Learned estimates of DFT results for real and hypothetical materials

compound, symmetry, functional, result
HfNi3P2, "C2/m, monoclinic", ML-DFT-r2SCAN, bulk resistivity × electron mean free path 22.2 ×10⁻¹⁶ Ω m²
Ba2Sr4Sn3, "Pm, monoclinic", ML-DFT-r2SCAN, largest phonon band gap 2 cm-1
NbNi4P2, "P42/mnm, tetragonal", ML-DFT-r2SCAN, elastic tensor component C33 346 GPa
BePd7As2Te2, "C2/m, monoclinic", ML-DFT-r2SCAN, 650 nm reflectance 65.0 %